# Neural-network predictions for known or invented materials (not simulated directly)

Calculations on La4S3Te3 (#160) with ML-GW (G0W0@r2SCAN) yield an estimated band gap of 2.22 eV. Calculations on Li2HgTe2 (I-42d) with ML-HSE06 yield an estimated band gap of 1.78 eV.